Estimated by a model fitted to DFT

cubic Si (space group Fd-3m), diffusion of interstitial antimony, diamond-cubic, q = +3 | ML-predicted r²SCAN | migration barrier: 1.59 eV
Ir (space group Fm-3m), S migration by the vacancy mechanism, fcc, on Ir's site, paired with a vacancy of Ir | ML-estimated r²SCAN | migration barrier: 1.72 eV
monoclinic Al2O3 (space group C2/m), diffusion of interstitial carbon, θ-phase, q = 0 | ML-estimated HSE06 | migration barrier: 1.55 eV
LaAlO3 (space group R-3c), In migration by the interstitial mechanism, rhombohedral, charge +1 | ML-HSE06 | migration barrier: 1.05 eV
cubic GaSb (space group F-43m), V_{Ga}-mediated Nb_{Ga} diffusion, zinc-blende, q = +2 | estimated r²SCAN | migration barrier: 1.88 eV
TaN (space group P-6m2), B migration by the vacancy mechanism, WC-type, on N's site, paired with a vacancy of N | surrogate r²SCAN | migration barrier: 4.26 eV
tetragonal O3SrTi (space group I4/mcm), diffusion of interstitial arsenic, tetragonal, q = +1 | ML-predicted r²SCAN | migration barrier: 1.09 eV
hexagonal BeO (space group P6_3mc), V_{Be}-mediated W_{Be} diffusion, wurtzite, q = 0 | surrogate HSE06 | migration barrier: 2.89 eV
hexagonal CSi (space group P6_3mc), V_{C}-mediated Mo_{C} diffusion, 4H, q = 0 | ML-r²SCAN | migration barrier: 5.16 eV
ZnSe (space group F-43m), S migration by the interstitial mechanism, zinc-blende, charge 0 | estimated HSE06 | migration barrier: 0.76 eV
cubic Ge (space group Fd-3m), diffusion of interstitial magnesium, diamond-cubic, q = 0 | ML-estimated r²SCAN | migration barrier: 1.17 eV
cubic AsB (space group F-43m), diffusion of interstitial molybdenum, zinc-blende, q = 0 | ML-estimated r²SCAN | migration barrier: 2.71 eV
cubic AlAs (space group F-43m), diffusion of interstitial nitrogen, zinc-blende, q = +1 | ML-predicted r²SCAN | migration barrier: 1.47 eV
rhombohedral LiO3Ta (space group R3c), diffusion of interstitial hydrogen, rhombohedral, q = -1 | ML-r²SCAN | migration barrier: 0.74 eV
hexagonal Ti (space group P6_3/mmc), V_{Ti}-mediated Sb_{Ti} diffusion, hcp | surrogate r²SCAN | migration barrier: 0.75 eV
hexagonal S2W (space group P6_3/mmc), diffusion of interstitial yttrium, bulk 2H, q = +1 | ML-predicted r²SCAN | migration barrier: 1.55 eV
cubic TeZn (space group F-43m), diffusion of interstitial gallium, zinc-blende, q = +3 | ML-r²SCAN | migration barrier: 0.99 eV
tetragonal O2Zr (space group P4_2/nmc), V_{Zr}-mediated Sc_{Zr} diffusion, tetragonal, q = -5 | ML-predicted r²SCAN | migration barrier: 2.93 eV
cubic C (space group Fd-3m), V_{C}-mediated Pt_{C} diffusion, diamond-cubic, q = 0 | ML-r²SCAN | migration barrier: 8.86 eV
ZnS (space group F-43m), Pd migration by the interstitial mechanism, zinc-blende, charge +2 | ML-predicted r²SCAN | migration barrier: 0.83 eV
cubic AsGa (space group F-43m), diffusion of interstitial aluminum, zinc-blende, q = -1 | ML-estimated r²SCAN | migration barrier: 1.16 eV
Si3N4 (space group P63/m), vanadium migration by the interstitial mechanism, β-phase, charge +1 | surrogate r²SCAN | migration barrier: 0.62 eV
ZrN (space group Fm-3m), Pd migration by the vacancy mechanism, rock-salt, on Zr's site, paired with a vacancy of Zr | ML-r²SCAN | migration barrier: 3.22 eV
monoclinic HfO2 (space group P2_1/c), diffusion of interstitial iron, monoclinic, q = +3 | surrogate r²SCAN | migration barrier: 3.05 eV